Machine-learning estimates, not calculations

According to surrogate r²SCAN+rVV10, IrGe4(0001) on Mo(110) has a work of separation of 3.84 J/m².

According to surrogate r²SCAN+rVV10, OsO2(110) with a Pt(001) overlayer (remark: this method has passed no lab check, and failed one on pairs that react) has a work of separation of 2.08 J/m².

At the surrogate r²SCAN+rVV10 level, ZnTiO3(0001) with a Sn(100) overlayer (remark: this method failed a lab check: a work of adhesion's change between two substrates) shows a work of separation of 0.62 J/m².

According to surrogate r²SCAN+rVV10, HfW2(100) on Be(0001) has a work of separation of 4.05 J/m².